# Output of a DFT surrogate (not first-principles results)

La$_{2}$MgS$_{4}$ (P2$_{1}$/c)
functional: ML-r2SCAN
electronic permittivity by r2SCAN: 6.04

Bi$_{3}$CF$_{7}$ (Cm)
functional: ML-HSE06
electronic permittivity: 3.46

Ra2TlCuSe2F2 (P-4m2)
functional: ML-r2SCAN
electronic permittivity: 5.78

Na$_{6}$OSe$_{2}$ (P-3m1)
functional: ML-HSE06
electronic permittivity: 3.66

BiSb$_{2}$P$_{9}$Se$_{18}$ (Fmmm)
functional: ML-r2SCAN
electronic permittivity by r2SCAN: 10.9

Cu$_{2}$Ta$_{4}$O$_{11}$ (P1)
functional: ML-r²SCAN+U and HSE06
electronic permittivity: 5.16

SbMoO$_{4}$ (P-1)
functional: ML-r2SCAN
electronic permittivity by r2SCAN: 6.79

CaFeAsO4 (Imma)
functional: ML-HSE06
electronic permittivity: 4.10

Ni$_{18}$MnO$_{20}$ (I4/mmm)
functional: ML-HSE06
electronic permittivity: 5.23

Ba2YGaS5 (P-1)
functional: ML-HSE06
electronic permittivity: 4.83

CsY$_{2}$CuS$_{4}$ (Cmcm)
functional: ML-r2SCAN
electronic permittivity by r2SCAN: 5.82

Dy$_{2}$LuInCu$_{2}$S$_{7}$ (P4mm)
functional: ML-r²SCAN and r²SCAN+rVV10
electronic permittivity: 7.60

NiZn$_{4}$Se$_{5}$ (Cmc2$_{1}$)
functional: ML-r2SCAN
electronic permittivity by r2SCAN: 7.55

MgGa$_{2}$Se$_{2}$S$_{2}$ (R-3m)
functional: ML-r2SCAN
electronic permittivity by r2SCAN: 5.60

AmCuW$_{2}$O$_{8}$ (P-3m1)
functional: ML-r2SCAN
electronic permittivity by r2SCAN: 4.80

Ba$_{2}$VO$_{3}$(PO$_{4}$) (Cm)
functional: ML-HSE06
electronic permittivity: 2.83

high-temperature monoclinic BiPO$_{4}$
functional: ML-HSE06
electronic permittivity: 3.64

Cs$_{4}$HgGa$_{12}$Sb$_{6}$P$_{4}$ (R-3)
functional: ML-r²SCANh
electronic permittivity: 13.0

ScSBr (I41/a)
functional: ML-HSE06
electronic permittivity: 4.91

LiTl2US4 (No. 11)
functional: ML-r2SCAN
electronic permittivity: 7.25

MgBe$_{25}$Te$_{26}$ (P3)
functional: ML-r2SCAN
electronic permittivity by r2SCAN: 6.74

LaCrO3 (C2/c)
functional: ML-r²SCAN+U and HSE06
electronic permittivity: 4.87

Bi$_{2}$O$_{2}$BrI (P4/nmm)
functional: ML-r2SCAN
electronic permittivity by r2SCAN: 6.44

Ba$_{4}$SbAsO (I4mm)
functional: ML-HSE06
electronic permittivity: 7.36

TaNb$_{7}$Co$_{8}$F$_{48}$ (P-42m)
functional: ML-PBEsol+U
electronic permittivity: 2.67

SrCaTeSe (Pnma)
functional: ML-r2SCAN
electronic permittivity: 5.32

MgCoF4 (I4/mcm)
functional: ML-HSE06
electronic permittivity: 2.25

CuInHfSe$_{3}$ (Cmcm)
functional: ML-r2SCAN
electronic permittivity: 12.4

AsBrF$_{2}$ (Ama2)
functional: ML-HSEsol
electronic permittivity: 2.64

ScLa$_{3}$Te$_{6}$ (P2$_{1}$/m)
functional: ML-r²SCAN and r²SCAN+rVV10
electronic permittivity: 9.7

BeGaBO$_{4}$ (I-4)
functional: ML-r²SCAN0
electronic permittivity: 2.89

ZnTiO$_{3}$ (Pnma)
functional: ML-r²SCAN+U and HSE06
electronic permittivity: 5.54